Values estimated by a neural network for materials that may not exist:

Calculations on LaRuIr (#74) with ML-r2SCAN yield a predicted band gap of 0.00 eV.

With ML-r2SCAN, we obtain for Ni6SnSb (#25) a plasma frequency of 4.69 eV.

Calculations on melt-quenched amorphous hafnium zirconium aluminum oxide (Hf0.72Zr0.21Al0.07O1.965) with ML-r2SCAN (remark: a learned potential made the glass) yield a static dielectric constant of 19.6.

Calculations on IrGe(011) [Pnma] deposited on GaGeTe(0001) [R-3m] with ML-r2SCAN+rVV10 (remark: this method failed a lab check) yield a work of separation of 0.45 J/m².

With ML-r2SCAN+rVV10, we obtain for a Pd(001) coating on B-terminated ZrB2(0001) (remark: this method failed a lab check) a work of separation of 4.92 J/m².

Calculations on Mg2TiS4 (#65) (T = 300 K) with ML-r2SCAN+rVV10 yield an isotopically pure lattice thermal conductivity of 4.6 W/(m K).

Calculations on an In3Cu/Al2O3 stack with ML-r2SCAN (remark: a learned potential made the glass; this method failed a lab check) yield an effective work function of 3.99 eV.

With ML-r2SCAN+rVV10, we obtain for YNiSb(110) [F-43m] deposited on BaTiO3(11-20) [R3m] (remark: this method failed a lab check) a work of separation of 1.62 J/m².